{"formula": "Ca0.5Pb0.5Zr0.25Hf0.75O3/LaAl0.25Sc0.75O3 on SrZr0.75Sn0.25O3(001)", "xc": "an ML model of a dielectric-dependent hybrid with spin–orbit coupling", "remark": "this method failed a lab check", "conduction band lineup (LaAl0.25Sc0.75O3 measured from Ca0.5Pb0.5Zr0.25Hf0.75O3) [eV]": 0.8}
{"formula": "interface of KTaO3 with SrGeS3 on LaScO3(001)", "xc": "an ML model of a dielectric-dependent hybrid with spin–orbit coupling", "remark": "this method failed a lab check", "conduction band lineup (SrGeS3 measured from KTaO3) [eV]": -0.4}
{"formula": "interface of β-(Al0.25Ga0.75)2O3 with β-Al0.75In0.25GaO3 on β-AlIn0.25Ga0.75O3(010)", "xc": "an ML model of a dielectric-dependent hybrid with spin–orbit coupling", "remark": "this method failed a lab check", "conduction band lineup (β-Al0.75In0.25GaO3 measured from β-Al0.5Ga1.5O3) [eV]": 0.0}
{"formula": "interface of BiLuO3 with La0.5Bi0.5In0.5Y0.5O3 on Ba0.5Pb0.5TiO3(001)", "xc": "an ML model of a dielectric-dependent hybrid with spin–orbit coupling", "remark": "this method failed a lab check", "conduction band lineup (La0.5Bi0.5In0.5Y0.5O3 measured from BiLuO3) [eV]": 0.3}
{"formula": "LaScO3/BaSnO3 on PrScO3(001)", "xc": "an ML model of a dielectric-dependent hybrid with spin–orbit coupling", "remark": "this method failed a lab check", "conduction band lineup (BaSnO3 measured from LaScO3) [eV]": -3.3}
{"formula": "K0.5Ag0.5NbO3/SrSn0.5Ti0.5O3 on SrSnO3(001)", "xc": "an ML model of a dielectric-dependent hybrid with spin–orbit coupling", "remark": "this method failed a lab check", "conduction band lineup (SrSn0.5Ti0.5O3 measured from K0.5Ag0.5NbO3) [eV]": 1.7}
{"formula": "interface of β-(Al0.75Ga0.25)2O3 with β-Al0.75In0.5Ga0.75O3 on β-Al0.5Ga1.5O3(−201)", "xc": "an ML model of a dielectric-dependent hybrid with spin–orbit coupling", "remark": "this method failed a lab check", "conduction band lineup (β-Al0.75In0.5Ga0.75O3 measured from β-Al1.5Ga0.5O3) [eV]": -1.1}
{"formula": "interface of K0.5Ag0.5TaO3 with CaHfO3 on BaTiO3(001)", "xc": "an ML model of a dielectric-dependent hybrid with spin–orbit coupling", "remark": "this method failed a lab check", "conduction band lineup (CaHfO3 measured from K0.5Ag0.5TaO3) [eV]": 2.6}